Formula & Symmetry & System & Functional & Remark & Result \\
\hline
SiTi$_3$N$_4$ & No. 221 & - & ML-DFT (r2SCAN) & - & phonon-limited resistivity at 300 K 32 μΩ cm \\
V3Si on 4H-SiC(0001) & - & - & ML-DFT (r2SCAN) & - & interface energy 2.0 J/m² \\
Sc$_8$GeTe$_3$ & No. 6 & - & ML-DFT (r2SCAN) & - & predicted band gap 0.0 eV \\
Pb$_{12}$Bi$_7$Ge$_{12}$SbO$_{48}$ & No. 148 & - & ML-DFT (r2SCAN) & - & electronic permittivity by r2SCAN 4.7 \\
Li$_2$B$_3$O$_4$F$_3$ & No. 19 & - & ML-DFT (r2SCAN) & - & mean electron effective mass 0.7 m_e \\
orthorhombic silver sulfate (011)/cubic zinc sulfide (110) junction, coincidence cell 2 & - & - & ML-r2SCAN+rVV10 with HSE06 band edges & - & valence offset (film less substrate) -0.7 eV \\
MnB & R-3m & - & ML-r2SCAN+rVV10 & - & bulk modulus 220 GPa \\
Na3LaBi2S6 & C2/m & Pd on Na's site, in the growth that favours it most & ML-r2SCAN+rVV10 with HSE06 band edges & further charges may be stable & formation energy with Fermi level in mid gap 0.9 eV \\
lithium contact on 4H-SiC(000-1) & - & - & ML-r2SCAN with HSE06 band edges & this method failed a lab check & electron barrier 2.4 eV \\
interface of Ga$_{0.125}$In$_{0.875}$As with Al$_{0.125}$Ga$_{0.875}$As$_{0.3125}$Sb$_{0.6875}$, coherently strained to (001)-oriented InAs & - & - & ML-HSE06+SOC & this method failed a lab check & electron barrier from the first layer into the second 0.7 eV \\
Cs$_2$Y$_2$TcGeI$_8$ & No. 82 & - & ML-r2SCAN+rVV10 & without LO-TO splitting & highest zone-center phonon frequency 216 cm-1 \\
R-3m Pt2Te3(0001) on Cmc21 Ca3Ti2O7(100) & - & - & ML-r2SCAN+rVV10 with HSE06 band edges & this method failed a lab check & electron barrier 2.7 eV \\
YTaO$_4$ & No. 13 & (22-1) slab & ML-DFT (r2SCAN) & - & surface energy 1.1 J/m2 \\
Zn2TeS & R3m & - & ML-r2SCAN and r2SCAN+rVV10 & - & static dielectric constant 10 \\
Sr2Li2TaH16N9 & C2/c & - & ML-hybrid DFT (HSE06) & - & electronic permittivity 2.9 \\
DyMn$_3$Cd$_2$Pd$_3$ & No. 162 & (0001) slab & ML-DFT (r2SCAN) & - & surface energy 1.2 J/m2 \\
LaCe$_7$Ir$_4$Rh$_4$O$_{24}$ & No. 161 & - & ML-DFT (r2SCAN) & - & mean electron effective mass 15 m_e \\
TlCrGeSeS$_3$ & No. 148 & (10-11) slab & ML-DFT (r2SCAN) & - & ionization energy 5.2 eV \\
Mg$_{15}$Zn$_{16}$AlPSe$_{31}$ & No. 8 & (111) slab & ML-DFT (r2SCAN) & - & surface energy 0.5 J/m2 \\
interface of Sr$_{0.5}$Ba$_{0.5}$TiO$_3$ with Sr$_{0.5}$Ca$_{0.5}$Hf$_{0.25}$Sn$_{0.75}$O$_3$, coherently strained to (001)-oriented AgNbO$_3$ & - & - & an ML model of a dielectric-dependent hybrid+SOC & this method failed a lab check & hole barrier from the first layer into the second 1.1 eV \\
PtAuSn$_6$ & No. 12 & - & ML-DFT (r2SCAN) & - & bulk modulus 71 GPa \\
Na$_4$C$_4$As & No. 166 & - & ML-DFT (r2SCAN) & - & formation energy -0.2 eV/atom \\
amorphous 54.1SrO–37.8MgO–8.1Al$_2$O$_3$ (mol%) & - & - & ML-DFT (r2SCAN) & a learned potential made the glass & formation energy -2.9 eV/atom \\
amorphous 39.9Bi$_2$O$_3$–37.8BaO–22.4HfO$_2$ (mol%) & - & - & ML-DFT (r2SCAN) & a learned potential made the glass & static dielectric constant 18 \\
amorphous 63SnO$_2$–37SiO$_2$ (mol%) & - & - & ML-r2SCAN+rVV10 & a learned potential made the glass & density 4.8 g/cm³ \\
NaNbCl$_6$ in bilayer form & - & - & ML-r2SCAN+rVV10 & this method failed a lab check & work of separation 0.22 J/m² \\
KLuCr2O8 & P-3m1 & Lu vacancy, in the growth that favours it most & ML-r2SCAN with HSE06 band edges & further charges may be stable & formation energy with Fermi level in mid gap 4.8 eV \\
amorphous Hf77Pd19Sc4 oxide & - & - & ML-r2SCAN+rVV10 & a learned potential made the glass & Young's modulus 136 GPa \\
CuAu(101) on LiGaO2(100) (β-NaFeO2 structure) & - & - & ML-r2SCAN+rVV10 with HSE06 band edges & - & electron barrier 2.1 eV \\
monolayer ZrSe2 on TiS2 & - & - & ML-r2SCAN+rVV10 & - & unrelaxed work of separation 0.2 J/m² \\
a-La$_{0.44}$Hf$_{0.33}$Zr$_{0.23}$O$_{1.502}$N$_{0.186}$ & - & - & ML-r2SCAN+rVV10 & a learned potential made the glass & formation energy -3.5 eV/atom \\
a-SiO$_2$/a-HfO$_2$ interface with Ag–Sr oxide interlayer (cation ratio 50:50) & - & - & ML-DFT (r2SCAN) & a learned potential made the glass; this method failed a lab check; the HfO2 is largely crystalline & threshold shift -1.17 V \\